Machine-learning estimates, not calculations

With ML-hybrid DFT (HSE06), we obtain for Cd on B's site next to F on N's site in h-BN (P63/mmc) a binding energy (positive if they attract) (Cd_B(-1) + F_N(0) → Cd_B–F_N(-1)) of 2.67 eV. Calculations on B on Hf's site next to Ta on Hf's site in HfO2 (Pca21) with estimated hybrid DFT (HSE06) yield a binding energy (positive if they attract) (B_Hf(-2) + Ta_Hf(-4) → B_Hf–Ta_Hf(-6)) of -0.31 eV. Calculations on the sulfur-lanthanum pair (S(O)–La(i)) in rhombohedral LaAlO3 with ML-hybrid DFT (HSE06) yield a binding energy (positive if they attract) (between neutral defects) of 0.5 eV. Calculations on the boron-nickel pair (B(Y)–Ni(i)) in bixbyite Y2O3 with estimated hybrid DFT (HSE06) (remark: shallow levels aren't counted) yield a transition level above valence band (-2/-3) of 5.6 eV. Calculations on Mg on Ga's site next to Ta on Ga's site in wurtzite GaN (P63mc) with ML-estimated hybrid DFT (HSE06) yield a binding energy (positive if they attract) (Mg_Ga(-1) + Ta_Ga(+2) → Mg_Ga–Ta_Ga(+1)) of 1.04 eV. With surrogate hybrid DFT (HSE06), we obtain for the arsenic-chromium pair (As(Si)–Cr(i)) in 4H-SiC (remark: shallow levels aren't counted) a transition level above valence band (+1/0) of 2.47 eV. Calculations on the bismuth-phosphorus pair (Bi(Ge)–P(Ge)) in zinc blende Si0.5Ge0.5 (F-43m, #216) (ordered alloy structure) with ML-estimated hybrid DFT (HSE06) yield a binding energy (positive if they attract) (Fermi level at the valence band's top) of -0.25 eV. With ML-hybrid DFT (HSE06), we obtain for the aluminum-niobium pair (Al(Ga)–Nb(Ga)) in beta-Ga2O3 a binding energy (positive if they attract) (Al_Ga(0) + Nb_Ga(+1) → Al_Ga–Nb_Ga(+1)) of 0.02 eV. With estimated DFT (r2SCAN), we obtain for N migration by the interstitial mechanism in SnO2 (P42/mnm) (rutile, charge +2) a migration barrier of 1.14 eV. Calculations on In on Si's site next to Y on Si's site in HfSiO4 (I41/amd) with ML-estimated hybrid DFT (HSE06) yield a binding energy (positive if they attract) (In_Si(-1) + Y_Si(-1) → In_Si–Y_Si(-2)) of -0.37 eV. Calculations on the zinc-iron pair (Zn(Al)–Fe(i)) in AlN with ML-predicted hybrid DFT (HSE06) yield a binding energy (positive if they attract) (Zn_Al(0) + Fe_i(+2) → Zn_Al–Fe_i(+2)) of 1.5 eV. With estimated hybrid DFT (HSE06), we obtain for a substitutional selenium impurity adjacent to a substitutional vanadium impurity in Si a binding energy (positive if they attract) (Fermi level at mid-gap) of 1.49 eV. Calculations on the selenium-vacancy pair (Se(O)–Vac(O)) in alpha-Al2O3 with ML-estimated hybrid DFT (HSE06) (remark: shallow levels aren't counted) yield a transition level below conduction band (0/-1) of 0.72 eV. Calculations on Cl on O's site next to Zr on O's site in monoclinic ZrO2 (P21/c) with surrogate hybrid DFT (HSE06) yield a binding energy (positive if they attract) (Fermi level at the host's own trapped hole's level) of -0.95 eV. Calculations on the chlorine-hafnium pair (Cl(F)–Hf(Ca)) in alpha-CaF2 with ML-estimated hybrid DFT (HSE06) (remark: shallow levels aren't counted) yield a transition level above valence band (0/-1) of 9 eV. Calculations on the arsenic-chromium pair (As(i)–Cr(i)) in AlAs with ML-estimated hybrid DFT (HSE06) (remark: shallow levels aren't counted) yield a transition level above valence band (0/-1) of 1.78 eV.